non-crystalline Se-As-Ge (31 at.% As and 27 at.% Ge, balance Se); ML-r2SCAN+rVV10 (remark: a learned potential made the glass); Young modulus: 23.9 GPa
amorphous Ir63Ti19Al18 oxide; ML-r2SCAN+rVV10 (remark: a learned potential made the glass); density (d): 7.04 g/cm³
β-Ga₂O₃/β-(AlₓGa₁₋ₓ)₂O₃ (x = 0.625), pseudomorphic on β-Ga₂O₃(001); an ML model of a dielectric-dependent hybrid+SOC (remark: this method failed a lab check); CBM of the second layer relative to the first layer: 1.09 eV
tetragonal MoO₂(101) deposited on rhombohedral Al₂O₃(0001); ML-r2SCAN+rVV10 with HSE06 band edges (remark: this method failed a lab check); n-type SBH: 4.27 eV
BiCK₃MgN₂ in P3m1; ML-r²SCAN (remark: without LO-TO splitting); top zone-centre optical mode: 2142 cm-1
ZnGeN2 in I-42d, Al on Ge's site; ML-r2SCAN with HSE06 band edges (remark: further charges may be stable); (0/-1) defect level above the top of the valence band: 0.33 eV
In₂O₃(001) in C2/m; ML-r²SCAN; IP: 6.99 eV
CsGe2Br2Cl3F in C2/c; ML-HSE06; predicted Eg: 1.75 eV
Ba₂InN₄Zr₃ in P6̄2m; ML-r²SCAN; ΔHf: -1.34 eV/atom
NaTaO3/CaZr0.5Ge0.5O3 on LaScO3(001); an ML model of a dielectric-dependent hybrid+SOC (remark: this method failed a lab check); CBM of the second layer relative to the first layer: 1.78 eV
At₂NNa₆O₃W in Cm; ML-G0W0 with spin-orbit coupling; predicted Eg: 2.46 eV
orthorhombic TiSi(210) deposited on monoclinic Ag₂SiS₃(001); ML-r2SCAN+rVV10 with HSE06 band edges (remark: this method failed a lab check); n-type SBH: 0.97 eV
non-crystalline Sn-Mg-Ga-O (cation ratio Sn:Mg:Ga = 71:23:6); ML-r2SCAN+rVV10 (remark: a learned potential made the glass); Young modulus: 130 GPa
non-crystalline Te-Ge-S (28 at.% Ge and 28 at.% S, balance Te); ML-r2SCAN+rVV10 (remark: a learned potential made the glass); density (d): 4.48 g/cm³
Dy₂Gd₃O₅ in P1̄; ML-r²SCAN; compression modulus: 134 GPa
non-crystalline Si-B-Y-P-O (cation ratio Si:B:Y:P = 81:7:6:6); ML-r2SCAN+rVV10 (remark: a learned potential made the glass); energy of formation ΔEf: -2.95 eV/atom
Ca₂O₅Y₂ in Fmmm; ML-r²SCAN; me*: 0.65 m_e
SrMn3(As2O7)2 in P21/c; ML-r²SCAN; ΔHf: -1.81 eV/atom
MgN₂Si in I4̄2d; ML-r²SCAN; r2SCAN high-frequency relative permittivity: 4.15
Li₂O₅V₃ in P4₂/m, vacancy-mediated O self-diffusion, ion charge: -2, path: the easiest; ML-r2SCAN+U on a learned potential's paths; migration barrier Em: 1.51 eV
GaOF in R-3m, neutral F vacancy, F-rich; ML-r²SCAN; formation enthalpy: 5.11 eV
HgSe₂Zn(001) in P4̄m2, from the bulk band edges; ML-r2SCAN+rVV10; IP: 5.32 eV
GaN₄PZn₂ in I4̄, point defect Mg_Ga; ML-r2SCAN with HSE06 band edges (remark: further charges may be stable); (0/-1) defect level above the top of the valence band: 0.50 eV
F₃Ga in Pnma; ML-r²SCAN (remark: without LO-TO splitting); top zone-centre optical mode: 663 cm-1
Hf₇O₁₆Zr in P1̄, point defect Co_Zr; ML-r2SCAN with HSE06 band edges (remark: further charges may be stable); (0/-1) defect level above the top of the valence band: 1.35 eV
Sr2NbN3 in C2/c, interstitial Nb; ML-DD-RSH-CAM (remark: further charges may be stable); (0/-1) defect level above the top of the valence band: 3.01 eV
As₂GeTe₄ in P6₃mc, absolute temperature 300 K; ML-r²SCAN; lattice thermal conductivity without isotope scattering: 1.08 W/(m·K)
Cs₂O₁₂TeW₃ in Ama2; ML-r²SCAN; valence-band hole effective mass: 5.0 m_e
AlMgSc₃Se₇ in I4/m; ML-r²SCAN (remark: without LO-TO splitting); top zone-centre optical mode: 369 cm-1
KLu7Ti3Mo2O23 in P-3m1, Ag on Lu's site; ML-r2SCAN with HSE06 band edges (remark: further charges may be stable); (0/-1) defect level above the top of the valence band: 1.67 eV
tetragonal CuMnAs(001)/cubic GaN(110); ML-r2SCAN+rVV10 (remark: this method failed a lab check); work of separation: 2.29 J m⁻²
Pt₈Y in I4/mmm, point defect v_Pt×, in the platinum-rich limit; ML-r²SCAN; formation enthalpy: 0.56 eV